Estimates, from a fitted model

# ML-estimated C_44 [GPa]; ML-estimated highest phonon frequency [cm-1]; ML-estimated formation enthalpy [eV/atom]
Gd3Co29Ge4B10 = 100 600 -0.36
KRbF2 = 11 200 -2.91
NaGaSe2 = 16 260 -1.02
Sn3.9Al0.1Ge2.65 = 34 270 0.01
hexagonal Zn0.2Hg0.8 (P63/mmc) = 7.4 130 -0.03
tetragonal SmRu2Si1.6Ge0.4 (I4/mmm) = 72 420 -0.86
Ba2OsS4 = 20 420 -1.49
ScAsO4 = 78 910 -2.58
Rb2SI6 = 8 260 -0.68
Pb3NiP2O9 = 42 1100 -1.93
Bi2AlClO4 = 33 700 -1.96
Dy1.94Pr0.06Ti2O7 = 100 780 -3.64
Ca3Au2 = 17 180 -0.65
KB5.3865W0.2835 = 90 1100 -0.20
B2Cu5P = 63 640 -0.05
CoMnZnNiTi4O12 = 71 740 -2.63
CoAlCu2 = 100 330 -0.21
RbBaBrF2 = 13 280 -3.27
CsZnF3 = 22 410 -2.86
Ti1.4Ni0.6 = 47 300 -0.26
Tm2H4O5 = 38 3100 -2.38
Zn2Ge = 40 190 -0.04
NiAg = 71 230 0.15
Y0.63Ni0.37 = 23 180 -0.34